The numbers that follow are not calculations or measurements: all are machine-learned estimates of what the specified method would give. Some random noise has been added.

As for the dopant-decorated vacancy PV in silicon after capturing a single Mn interstitial, the capture energy (drop in energy on adding one neutral interstitial to the neutral cluster) with ML-HSE06 comes out at 3.7 eV.
ML-HSE06 puts the pair binding energy (energy of the isolated neutral defects minus that of the neutral pair) for SiGe, ordered as zinc blende (the real alloy is random) with the Ba-on-Ge substitution sitting right next to an extra Au atom between lattice sites at 2.9 eV.
Within ML-HSE06, the pair binding energy for a single H interstitial directly beside the As-on-Ge substitution in Ge (remark: all defects neutral) comes to 0.4 eV.
We consider a pair of adjacent defects in SiGe comprising Na at a site normally held by Ge and the Re-on-Ge substitution (remark: all defects neutral), for which the ML-HSE06 binding energy is 1.2 eV.
For As at a site normally held by Ge directly beside substitutional La in germanium, ML-HSE06 gives the binding energy (neutral pair relative to its separate neutral parts, positive if bound) as 1.5 eV.
Within ML-HSE06, the pair binding energy for a defect pair in germanium with Na at an interstitial site next to the Cl interstitial (remark: all defects neutral) comes to 1.3 eV.
ML-HSE06 interstitial-to-cluster binding energy for interstitial Ni bound to a vacancy decorated with four N on adjacent substitutional sites in Ge (remark: all defects neutral): 0.5 eV.
For the pairing energy (isolated neutral defects minus neutral pair, positive if bound) of Na occupying one Ge site immediately neighbouring an interstitial Al atom in SiGe, ML-HSE06 yields about 4.4 eV.
ML-HSE06 puts the neutral-interstitial binding energy for Ta at an interstitial site attached to a vacancy whose nearest neighbours include one B in Si (Fd-3m) at 4.3 eV.
In this work, the pair binding strength (energy by which the neutral pair lies below its separate neutral constituents) for W occupying one Ge site and one Ni atom in an interstitial position on neighbouring sites in germanium at the ML-HSE06 level is 1.2 eV.
In this work, the pair binding energy (energy of the isolated neutral defects minus that of the neutral pair) for a defect pair in SiGe, ordered as zinc blende (the real alloy is random) with Ta substituting for Ge next to the Br_Si substitutional defect at the ML-HSE06 level is 1.6 eV.
Note on Al at an interstitial site added to a single S4V defect in germanium: interstitial trapping energy (energy before capture minus energy after, neutral charge states throughout) with ML-HSE06 is 2.34 eV.
Going by ML-HSE06, the full dissociation energy (cost of separating the cluster into a vacancy and individual dopants, all neutral) for a complex of one vacancy and one Al and two Bi on adjoining lattice sites in Si should be about 4.7 eV.
For a system consisting of a complex of substitutional H on the Si site and the Mn interstitial at nearest-neighbour separation in silicon, the ML-HSE06 neutral-state binding energy is about 2.8 eV.
